A machine-learned model estimated all of the following values to approximate the stated functional; they are not calculations or measurements. Some random noise has been added.

Q: What is the ML-predicted HSE06 binding energy of the added interstitial for the complex formed when interstitial F joins the AsV cluster in Si (remark: all defects neutral)? A: 3.3 eV.
ML-predicted HSE06 | a Co–Hf defect pair (Co_{Si}–Hf_{Si}) in Si | binding energy (positive if they attract) (between neutral defects) | 1.37 eV
Question: For the (Nb(Ge)–Cu(Ge)) defect complex in zincblende Si0.5Ge0.5 (F-43m, ordered alloy), what is the complex binding energy (neutral pair from neutral constituents, positive if bound) in ML-predicted HSE06? Answer: 1.2 eV.
At the ML-predicted HSE06 level, the association energy (neutral pair from neutral constituents, > 0 is attractive) for Co on Ge's site next to interstitial Mn in diamond-cubic Ge (Fd-3m) is about 2.1 eV.
System: C on Ge's site next to interstitial W in diamond-cubic Ge (Fd-3m); functional: ML-predicted HSE06; binding energy (positive if they attract) (between neutral defects): 1.9 eV.
What does ML-predicted HSE06 give for the binding energy (positive if they attract) (between neutral defects) of Ga on Si's site next to interstitial vanadium in zinc-blende SiGe (F-43m, an ordered alloy)? 1.66 eV.
For the total cluster binding energy for a dopant-vacancy complex of composition AlIn3V in diamond-cubic Ge (Fd-3m) (remark: all defects neutral), the ML-predicted HSE06 value is 3.6 eV.
The binding energy for neutral defects (positive means attraction) for the (Ta<sub>Si</sub>–Be<sub>Si</sub>) defect complex in diamond cubic silicon (Fd-3m, cubic), according to ML-predicted HSE06, is 1.85 eV.
The ML-predicted HSE06 number for the binding energy (positive if they attract) (between neutral defects) of a Ru-on-Si substitution neighboring a vanadium interstitial in zinc-blende Si0.5Ge0.5 (an ordered alloy) is 2.0 eV.
Here the binding energy (positive if they attract) (between neutral defects) for the P-Mo pair (P_{Si}–Mo_{Si}) in diamond cubic Si (Fd3̄m, cubic) is given by ML-predicted HSE06 as about 1.7 eV.
Density functional theory with ML-predicted HSE06 puts the binding energy (positive if they attract) (between neutral defects) for the (H_Ge + Sr_Ge) complex in zinc-blende SiGe (F-43m, #216, ordered alloy structure) at 2.5 eV.
The ML-predicted HSE06 value of the interstitial trapping energy for the complex formed when Co at an interstitial site joins the vacancy-dopant cluster Al2V in diamond-cubic Ge (Fd-3m, no. 227) (remark: all defects neutral) is about 2.43 eV.
For a Re–Mn defect pair (Re_Si–Mn_Si) in zinc-blende SiGe (ordered alloy), the binding energy of the complex for neutral defects (energy cost of separating the pair) expected from ML-predicted HSE06 is 0.31 eV.
ML-predicted HSE06 binding energy of the added interstitial for the defect in diamond-cubic Ge (Fd-3m) made by adding a single Fe interstitial to the dopant-decorated vacancy In4V (remark: all defects neutral): 1.69 eV.
Within ML-predicted HSE06, the binding energy (positive if they attract) (between neutral defects) for P on Ge's site next to interstitial Cu in zinc-blende SiGe (F-43m, an ordered alloy) comes to 0.7 eV.
The value we adopt for the ML-predicted HSE06 binding energy (neutral pair from neutral constituents, isolated defects minus complex) of Ni on Ge's site next to interstitial Zn in diamond-cubic Ge (Fd-3m) is 2.2 eV.
